Machine-learning estimates for possibly hypothetical materials (not simulated directly).

With ML-r2SCAN+rVV10, we obtain for single-layer PtSe2 in contact with CuZn (110) a unrelaxed work of separation of 0.9 J/m².

With ML-r2SCAN+rVV10, we obtain for single-layer ZrNCl in contact with PdBi2 a unrelaxed work of separation of 0.3 J/m².